Surrogate-model predictions

{"formula": "BiInO3(100) (Pna21)/Lu2Ti2O7(110) (Fd-3m)", "xc": "surrogate r²SCAN+rVV10", "work of separation (WoS) [J m⁻²]": 1.19}
{"formula": "V3Ge(100) (Pm-3n)/Rb2PtS2(011) (Immm)", "xc": "surrogate r²SCAN+rVV10", "remark": "this method failed a lab check: work of separation", "work of separation (WoS) [J m⁻²]": 1.01}
{"formula": "Fm-3m SrSe(100) on Fm-3m CaS(100)", "xc": "surrogate r²SCAN+rVV10", "work of separation (WoS) [J m⁻²]": 0.4}
{"formula": "P4/mmm CoPt(001) on Pbcm TlF(100)", "xc": "surrogate r²SCAN+rVV10", "remark": "this method failed a lab check: work of separation", "work of separation (WoS) [J m⁻²]": 0.98}
{"formula": "TiN(001) bonded to B-terminated AlB2(0001)", "xc": "surrogate r²SCAN+rVV10", "remark": "this method has passed no lab check, and failed one on pairs that react", "interfacial cleavage energy [J m⁻²]": 2.28}
{"formula": "Ca3SiO(100) (Pnma)/SrGa4O7(001) (C2/c)", "xc": "surrogate r²SCAN+rVV10", "work of separation (WoS) [J m⁻²]": 2.17}
{"formula": "Co(10-10) (P63/mmc)/V2C(010) (Pbcn)", "xc": "surrogate r²SCAN+rVV10", "work of separation (WoS) [J m⁻²]": 4.53}
{"formula": "Au(111) (Fm-3m)/HfH2(112) (I4/mmm)", "xc": "surrogate r²SCAN+rVV10", "work of separation (WoS) [J m⁻²]": 2.67}
{"formula": "MnPd(001) (P4/mmm)/ZrRh3(100) (Pm-3m)", "xc": "surrogate r²SCAN+rVV10", "work of separation (WoS) [J m⁻²]": 5.38}
{"formula": "TaN(11-20) (P-62m)/DyCl3(001) (Cmcm)", "xc": "surrogate r²SCAN+rVV10", "remark": "this method failed a lab check: work of separation", "work of separation (WoS) [J m⁻²]": 0.33}
{"formula": "TiPtGe(100) (F-43m)/AlGaAs2(001) (P-4m2) [zincblende (100)]", "xc": "surrogate r²SCAN+rVV10", "work of separation (WoS) [J m⁻²]": 2.1}
{"formula": "MoSi2(110) (I4/mmm)/ZnSe(111)B (F-43m)", "xc": "surrogate r²SCAN+rVV10", "remark": "this method failed a lab check: work of separation", "work of separation (WoS) [J m⁻²]": 1.17}
{"formula": "Ba2PCl(10-14) (R-3m)/GaN(110) (F-43m)", "xc": "surrogate r²SCAN+rVV10", "work of separation (WoS) [J m⁻²]": 1.39}
{"formula": "Pd13Te3(111) (Fd-3m)/InF3(0001) (R-3c)", "xc": "surrogate r²SCAN+rVV10", "remark": "this method failed a lab check: work of separation", "work of separation (WoS) [J m⁻²]": 0.81}
{"formula": "Ta2GaC(0001) (P63/mmc)/GaGeTe(0001) (R-3m)", "xc": "surrogate r²SCAN+rVV10", "remark": "this method failed a lab check: work of separation", "work of separation (WoS) [J m⁻²]": 1.34}
{"formula": "WTe2(001) (Pmn21)/Nb3Ge(111) (Pm-3n)", "xc": "surrogate r²SCAN+rVV10", "work of separation (WoS) [J m⁻²]": 1.87}
{"formula": "Fm-3m Al(111) on I4/mmm SrGa4(101)", "xc": "surrogate r²SCAN+rVV10", "work of separation (WoS) [J m⁻²]": 1.5}
{"formula": "CoAl(110) bonded to Ta2C(01−11)", "xc": "surrogate r²SCAN+rVV10", "remark": "this method has passed no lab check, and failed one on pairs that react", "interfacial cleavage energy [J m⁻²]": 3.77}
{"formula": "BaS3(101) (P-421m)/PrNbO4(22-1) (C2/c)", "xc": "surrogate r²SCAN+rVV10", "work of separation (WoS) [J m⁻²]": 0.91}
{"formula": "R-3c Ti2O3(0001) on Pm-3m PdCu3(111)", "xc": "surrogate r²SCAN+rVV10", "work of separation (WoS) [J m⁻²]": 2.2}
{"formula": "Cmcm CrB(111) on P63/mmc Co(10-10)", "xc": "surrogate r²SCAN+rVV10", "work of separation (WoS) [J m⁻²]": 4.35}
{"formula": "WSi2(001) (I4/mmm)/PbSe(100) (Fm-3m)", "xc": "surrogate r²SCAN+rVV10", "remark": "this method failed a lab check: work of separation", "work of separation (WoS) [J m⁻²]": 1.6}
{"formula": "Cmc21 BaMgF4(010) on Pa-3 PtP2(110)", "xc": "surrogate r²SCAN+rVV10", "work of separation (WoS) [J m⁻²]": 0.45}
{"formula": "FePt(001) (P4/mmm)/ZrS(001) (P4/nmm)", "xc": "surrogate r²SCAN+rVV10", "work of separation (WoS) [J m⁻²]": 2.27}
{"formula": "Sr2Nb5O9(001) (P4/mmm)/In(101) (I4/mmm)", "xc": "surrogate r²SCAN+rVV10", "work of separation (WoS) [J m⁻²]": 0.91}
{"formula": "Fm-3m LaH2(111) on P63/mmc Cr2AlC(0001)", "xc": "surrogate r²SCAN+rVV10", "work of separation (WoS) [J m⁻²]": 2.34}
{"formula": "Nb3Sn(110) (Pm-3n)/Pt5Se4(001) (P21/c)", "xc": "surrogate r²SCAN+rVV10", "work of separation (WoS) [J m⁻²]": 3.45}
{"formula": "Gd2BiO2(101) (I4/mmm)/KHoS2(0001) (R-3m)", "xc": "surrogate r²SCAN+rVV10", "remark": "this method failed a lab check: work of separation", "work of separation (WoS) [J m⁻²]": 0.96}
{"formula": "ZrS2(0001) (P-3m1)/Ag2GeS3(100) (Cmc21)", "xc": "surrogate r²SCAN+rVV10", "work of separation (WoS) [J m⁻²]": 0.26}
{"formula": "Pnma PrScO3(100) on F-43m GaP(110)", "xc": "surrogate r²SCAN+rVV10", "work of separation (WoS) [J m⁻²]": 1.31}
{"formula": "Ag3Sn(001) (Pmmn)/LaCu2(10-10) (P6/mmm)", "xc": "surrogate r²SCAN+rVV10", "work of separation (WoS) [J m⁻²]": 2.18}
{"formula": "Pm-3m TbMg(110) on I41/a CaMoO4(001)", "xc": "surrogate r²SCAN+rVV10", "remark": "this method failed a lab check: work of separation", "work of separation (WoS) [J m⁻²]": 2.03}